Machine-learning estimates for known or invented materials (not simulated directly):

AsVO5 (P212121) (at 300 K) was studied in ML-r²SCAN, where its percent of heat-carrying phonon scattering due to four-phonon processes equals 15.
Within ML-r²SCAN, In5TeAs3P2 (P3m1, trigonal) (evaluated at temperature T = 300 K) is found to have a percent of heat-carrying phonon scattering due to four-phonon processes of 21.
ErScTiN2O2 (P-1) (at 300 K) was studied in ML-r²SCAN, where its percent of heat-carrying phonon scattering due to four-phonon processes equals 5.5.
Cd2GeS4 (I-42m, tetragonal) (evaluated at temperature T = 300 K) was studied in ML-r²SCAN, where its percent of heat-carrying phonon scattering due to four-phonon processes equals 17.